Machine-learning estimates, not calculations

Crystal  Method  Remark  Work of separation [J m⁻²]
film of W5Si3(100) on BeF2(10-10)  ML-predicted r2SCAN+rVV10  this method failed a lab check: work of separation  0.96
film of Ta2Se3(10-1) on MgGeN2(100)  ML-predicted r2SCAN+rVV10  this method failed a lab check: work of separation  0.94
film of Ti3AlC(100) on Cu3TaSe4(100)  ML-predicted r2SCAN+rVV10  this method failed a lab check: work of separation  1.52
film of OsAl2(001) on Ag2SiO3(001)  ML-predicted r2SCAN+rVV10  -  2.79
film of NdZn(100) on YGe(001)  ML-predicted r2SCAN+rVV10  -  2.01
Ni(001) on LiCl(110) (rock salt structure)  ML-predicted r2SCAN+rVV10  this method failed a lab check: a work of adhesion's change between two substrates  0.8
film of InAs(110) on PrOBr(001)  ML-predicted r2SCAN+rVV10  -  0.27
film of Ir(111) on MgAl2C2(0001)  ML-predicted r2SCAN+rVV10  this method failed a lab check: work of separation  3.1
film of HoAs(100) on Pt(111)  ML-predicted r2SCAN+rVV10  -  2.89
Rh(001)/CoSi2(110) interface  ML-predicted r2SCAN+rVV10  this method has passed no lab check, and failed one on pairs that react  4.71
Al(111) on Re-ended ReB2(0001) (rhenium diboride structure)  ML-predicted r2SCAN+rVV10  this method has passed no lab check, and failed one on pairs that react  4.78
P4/mbm Mo3B2(201) on I4/mmm MoSi2(101)  ML-predicted r2SCAN+rVV10  -  3.75